Estimates, from a fitted model

For each compound: ML-estimated forbidden gap [eV]; ML-estimated enthalpy of formation [eV/atom]
Ca5Ti3Mn3Cr2O20, 1.69 -2.88
Cs0.3K0.7NbWO6, 3.41 -2.52
In4Bi2O9, 2.55 -1.66
EuSr7O12, 2.24 -2.70
Ca3Os2MoO10, 0.58 -2.27
CoIn2S3.4Se0.6, 1.44 -0.68
PdS0.84O1.16, 1.33 -0.66
MgLi2SnSe4, 2.28 -1.07
CuBiO3, 1.14 -0.97
Cs5GaSe4, 2.80 -1.32
Zn3HgS4, 2.41 -0.81
K2Cd0.5Hg0.5O2, 2.78 -1.28
NaLu(ClO3)4, 7.15 -0.70
TlNb2PS10, 1.69 -0.66
AgMn2InSe4, 2.06 -0.64
K3AgSn3Te8, 0.94 -0.55
LuTb7O12, 4.70 -3.86
CaNiAs2SO4, 2.48 -1.63
Cu2PbO4, 1.17 -0.84
Zn2NiN2, 1.26 -0.13
Rb2TiCu2Se4, 1.80 -1.05
LaAgGeS4, 2.85 -1.17
BaNbF7, 6.38 -3.64
KYGe0.4Zr0.6S4, 2.40 -1.79
Na0.28K0.72AsSe2, 1.92 -0.65
La2TiCdO6, 3.37 -3.20
K2ZnO2, 3.73 -1.60
CsMgH3 (Pnma), 4.44 -0.34
RbGd(NO4)2, 4.57 -1.30
Ag2Ga2SeS3, 2.44 -0.60
Na2Y2MnW5O16, 1.04 -2.51
InAs0.02P0.98, 1.34 -0.36